Estimated by a model fitted to DFT

P21/c Ba3As14(010) on Fm-3m CaO(100) | estimated r²SCAN+rVV10 | work of separation: 0.29 J/m²
P-62m SrP(10-10) on Pm-3m SrZrO3(100) | estimated r²SCAN+rVV10 | work of separation: 1.31 J/m²
Aem2 Ta3S2(010) on F-43m AlP(100) | estimated r²SCAN+rVV10 (remark: this method failed a lab check: work of separation) | work of separation: 0.36 J/m²
Immm Ti3B4(001) on Pm-3m TmMg(110) | estimated r²SCAN+rVV10 | work of separation: 2.58 J/m²
Pm-3m ZrIr3(100) on P4/nmm ZrS(001) | estimated r²SCAN+rVV10 | work of separation: 2.76 J/m²
P-6m2 WN(10-10) on Pnna GeAsSe(001) | estimated r²SCAN+rVV10 (remark: this method failed a lab check: work of separation) | work of separation: 0.4 J/m²
Ga(010) on MoSi2(110) (molybdenum disilicide structure) | estimated r²SCAN+rVV10 (remark: this method has passed no lab check, and failed one on pairs that react) | work of separation: 2.31 J/m²
Pm-3m SmRh(111) on P3221 SiO2(01-11) | estimated r²SCAN+rVV10 (remark: this method failed a lab check: work of separation) | work of separation: 2.51 J/m²
P4/mmm FePt(001) on P4/mmm MnIr(110) | estimated r²SCAN+rVV10 | work of separation: 4.73 J/m²
Fm-3m Pd(110) on Fm-3m MgO(100) | estimated r²SCAN+rVV10 (remark: this method failed a lab check: work of separation) | work of separation: 1.14 J/m²
Mg-terminated MgB2(0001) (aluminium diboride structure) covered by CuAu(101) | estimated r²SCAN+rVV10 (remark: this method has passed no lab check, and failed one on pairs that react) | work of separation: 2.77 J/m²
Im-3m Na(111) on 6H SiC(10-10) | estimated r²SCAN+rVV10 (remark: this method failed a lab check: work of separation) | work of separation: 1.94 J/m²
P63/mmc Pm(0001) on P63/mmc Os(0001) | estimated r²SCAN+rVV10 | work of separation: 3.96 J/m²
Pm-3m ZrIr3(110) on P-3m1 HfTe2(0001) | estimated r²SCAN+rVV10 | work of separation: 1.8 J/m²
Pm-3m NdB6(111) on I-42d AgAlSe2(103) | estimated r²SCAN+rVV10 (remark: this method failed a lab check: work of separation) | work of separation: 0.88 J/m²
P21/m NbSe3(001) on Imm2 Cu2GeTe3(010) | estimated r²SCAN+rVV10 | work of separation: 0.37 J/m²
P42/nmc Nb4O5(100) on R-3m Bi(01-12) | estimated r²SCAN+rVV10 | work of separation: 1.91 J/m²
I4/mcm Ta2B(101) on Pnnm RuP2(010) | estimated r²SCAN+rVV10 (remark: this method failed a lab check: work of separation) | work of separation: 3.62 J/m²
Pm-3m ScRh3(111) on R-3m As(0001) | estimated r²SCAN+rVV10 | work of separation: 2.47 J/m²
WSi2(101) (molybdenum disilicide structure) covered by TiAl(101) | estimated r²SCAN+rVV10 (remark: this method has passed no lab check, and failed one on pairs that react) | work of separation: 3.45 J/m²
Pm-3m ScAl3(111) on P-6m2 WC(11-20) | estimated r²SCAN+rVV10 | work of separation: 4.1 J/m²
Fm-3m CaF2(110) on R-3m B6As(10-11) | estimated r²SCAN+rVV10 | work of separation: 0.36 J/m²
Pmn21 Cu2MgSiS4(010) on P-3m1 Pr2O2S(01-11) | estimated r²SCAN+rVV10 | work of separation: 0.55 J/m²
Fm-3m Rb2O(111) on F-43m InSb(111)A | estimated r²SCAN+rVV10 | work of separation: 0.87 J/m²